# Values estimated by a neural network for real and hypothetical materials (not first-principles results)

[ML-r2SCAN meta-GGA] orthorhombic NaPb₂HoO₆ (sodium lead holmium oxide) [No. 26], temperature: 300: mean κ_lat at 300 K with no phonon–isotope scattering (r2SCAN phonon BTE) = 2.10 W/(m·K)